Rough figures, taken from calculations and perturbed at random

crystal, system, functional, remark, result
polar orthorhombic HfO2, first-neighbour pair formed by C at a site normally held by O and an interstitial H atom, approximate HSE06, -, stabilization energy of the pair in C_O(+2) + H_i(+1) → C_O–H_i(+3) 0.86 eV
monoclinic ZrO2, F_O-H_i complex, approximate HSE06, -, binding energy (positive if they attract) (Fermi level at the host's own trapped hole's level) -0.08 eV
hexagonal GaN, complex of substitutional Li on the Ga site and the P-on-N substitution at nearest-neighbour separation, approximate HSE06, Li_Ga–P_N(+4) can rearrange into a lower defect; Li_Ga–P_N(+4) has rearranged away from the named sites; Li_Ga–P_N can rearrange into a lower defect, complex binding energy for total charge +4 4.45 eV
4H-SiC, nearest-neighbour configuration of the Mg-on-Si substitution and Si at a site normally held by C, approximate HSE06, -, fixed-charge binding energy for Mg_Si(-2) + Si_C(0) → Mg_Si–Si_C(-2) -0.5 eV
wurtzite AlN, Cd on the Al site, approximate HSE06, -, location of ε(0/-1) above the valence band edge 1.47 eV